| compound | symmetry | functional | formation energy [eV/atom] |
|---|---|---|---|
| dimolybdenum carbide (Mo2C) | Pnnm | ML-r2SCAN meta-GGA | -0.09 |
| BiTi8O7 | Cmmm | ML-r2SCAN+rVV10 | -2.44 |
| MgBeMo2C4 | R3m | ML-r2SCAN meta-GGA | 0.08 |
| Ti2OSi | Cmmm | ML-r2SCAN meta-GGA | -1.63 |
| Ru2Fe2Cu5Hg3 | Pmm2 | ML-r2SCAN meta-GGA | 0.15 |
| Sr7Hf4TiPd8 | P4/mbm | ML-r2SCAN meta-GGA | -0.48 |
| Th2O | P-3m1 | ML-r2SCAN meta-GGA | -1.74 |
| CuGa2Ge2 | I4/mmm | ML-r2SCAN meta-GGA | 0.17 |
| Al24SnPt4TcO48 | C2 | ML-r2SCAN meta-GGA | -2.75 |
| Cd4Se5 | C2/m | ML-r2SCAN+rVV10 | -0.57 |
| AlNb3O6 | R-3c | ML-r2SCAN meta-GGA | -2.74 |
| Ti3VGe2 | P63/mcm | ML-r2SCAN meta-GGA | -0.64 |
| Ca2InPb | Fm-3m | ML-r2SCAN meta-GGA | -0.60 |
| SrPtZnGa2 | Imm2 | ML-r2SCAN meta-GGA | -0.64 |
| La2Cd3Sb4 | I4/mmm | ML-r2SCAN+rVV10 | -0.67 |
| ZnAg3 | I4/mmm | ML-r2SCAN meta-GGA | 0.01 |